BaMoO3(HSiO4)·H2O [C2/c]; ML-r2SCAN; valence-band hole effective mass: 12.0 m_0
LiCoInF6 [P42nm]; ML-r2SCAN+U; valence-band hole effective mass: 31.6 m_0
Al2F14MnW2 [R-3m]; ML-r2SCAN; valence-band hole effective mass: 18.7 m_0
Mo3O12Sn2 [P-1]; ML-r2SCAN+U; valence-band hole effective mass: 5.1 m_0
AuCaF4 [I4/mcm]; ML-r2SCAN; valence-band hole effective mass: 25.0 m_0
F6GaLiMg [P-31c]; ML-r2SCAN; valence-band hole effective mass: 14.4 m_0
GeS [Pnma]; an ML model of a calculation of effective masses (r2SCAN on HSE06's structure, without spin-orbit coupling); average hole effective mass: 0.69 m_0
As4Ga2GeZn [I-42m]; ML-r2SCAN+rVV10; valence-band hole effective mass: 0.35 m_0
MnO6PuSr2 [R-3]; ML-r2SCAN+U; valence-band hole effective mass: 1.44 m_0
SnCl4·2H2O [Pbcn]; ML-r2SCAN+rVV10; valence-band hole effective mass: 4.3 m_0
stoiberite (Cu5O10V2); ML-r2SCAN; valence-band hole effective mass: 7.8 m_0
Ag2As2Cl15Cs4Sb [C2/c]; ML-r2SCAN+rVV10; valence-band hole effective mass: 0.89 m_0
Co4C2S6O25 [P-1]; ML-r2SCAN+U; valence-band hole effective mass: 20.1 m_0
Ga3NpPu2Se6 [C2/m]; ML-r2SCAN+rVV10; valence-band hole effective mass: 0.88 m_0
IrO6SrY2 [P21/c]; ML-r2SCAN; valence-band hole effective mass: 5.3 m_0
TlAg2AsS4 [P21]; ML-r2SCAN; valence-band hole effective mass: 1.14 m_0
BrOTl3 [P63/mmc]; ML-r2SCAN+rVV10; valence-band hole effective mass: 0.47 m_0
Cs2F6HgRh [I4/mmm]; ML-r2SCAN; valence-band hole effective mass: 5.9 m_0
Ac2O27Sr3Te3V6 [P-1]; ML-r2SCAN; valence-band hole effective mass: 8.9 m_0
H20N20S4Sn [I-4]; ML-r2SCAN+rVV10; valence-band hole effective mass: 15.4 m_0
Ra4OI6 [P21212]; ML-r2SCAN+rVV10; valence-band hole effective mass: 5.4 m_0
Ba3F15Gd2Y [P63/mmc]; ML-r2SCAN; valence-band hole effective mass: 13.0 m_0
AuNa3Te2 [R-3c]; ML-r2SCAN+rVV10; valence-band hole effective mass: 1.03 m_0
AgF4GeNa [Imma]; ML-r2SCAN+rVV10; valence-band hole effective mass: 2.47 m_0